ML-DFT (r2SCAN) predicts that Ga4NbZr (Cmcm) has a plasma frequency ωp of 3.54 eV. ML-DFT (r2SCAN) gives LiYSeS (P2_1) (remark: without LO-TO splitting) a highest-frequency Γ mode without LO–TO splitting of 349 1/cm. ML-DFT (r2SCAN) gives PtTi on Al2O3, with 4.5 interfacial O atoms per nm² (remark: a learned potential made the glass; this method failed a lab check) an effective metal work function of 4.46 eV. ML-r²SCAN+rVV10 gives cubic CaS(100) deposited on 4H SiC(10-10) (remark: this method failed a lab check) a separation work of 1.06 J/m^2. ML-r²SCAN with hybrid band edges gives the interface between Al0.6Hf0.4N1.13 and GaN (remark: a learned potential made the glass; this method failed a lab check) a conduction band offset (insulator relative to the semiconductor) of 0.62 eV. ML-DFT (r2SCAN) gives Sc2O2Se (P-3m1) a CBM effective mass of 0.77 m0. an ML model of a learned potential predicts that non-crystalline La-Si-Y-O-N (cation ratio La:Si:Y = 47:38:15, N/(N+O) = 0.4) has a dens. of 5.09 g/cc. ML-r²SCAN+D4 gives Ni9Pa2P(010) (Immm) a specific surface energy of 2.09 J/m^2. ML-DFT (r2SCAN) gives the CdSe(10-10)/Ti interface an interface energy E_int of -0.78 J/m^2. ML-r²SCAN+rVV10 gives tetragonal WSi2(101) deposited on SiO2(101) (I-42d) (remark: this method failed a lab check) a separation work of 2.09 J/m^2. ML-DFT (r2SCAN) gives MnTe2Pt2Se4(10-12) (P-3m1) a work function of 5.14 eV. ML-DFT (r2SCAN) predicts that the (103) surface of Ag2HgZn2 (I4mm) has a work function of 4.35 eV.